According to ML-r2SCAN with HSE06 band edges, an oxygen interstitial (O$_{i}$) in NiO$_4$Y$_2$ (space group Pnma) (Δμ at the growth limit of lowest defect ΔH$_f$) (remark: further charges may be stable) has a formation energy ΔE$_f$ with the Fermi level at the center of the bandgap of 0.39 eV.
According to ML-r2SCAN+rVV10 with HSE06 band edges, a nickel-for-magnesium substitution (Ni$_{Mg}$) in ordered Cd$_{0.5}$Mg$_{0.5}$Se (space group P$\bar{4}$m2) (Δμ at the growth limit of lowest defect ΔH$_f$) (remark: further charges may be stable) has a formation energy ΔE$_f$ with the Fermi level at the center of the bandgap of 0.68 eV.
According to ML-r2SCAN with HSE06 band edges, a germanium-for-silicon substitution (Ge$_{Si}$) in O$_{25}$P$_6$Si$_5$ (space group R$\bar{3}$) (Δμ at the growth limit of lowest defect ΔH$_f$) (remark: further charges may be stable) has a formation energy ΔE$_f$ with the Fermi level at the center of the bandgap of 0.37 eV.
At the ML-r2SCAN with HSE06 band edges level, a calcium-for-lead substitution (Ca$_{Pb}$) in O$_3$PbRb$_4$ (space group Amm2) (Δμ at the growth limit of lowest defect ΔH$_f$) (remark: further charges may be stable) shows a formation energy ΔE$_f$ with the Fermi level at the center of the bandgap of 0.73 eV.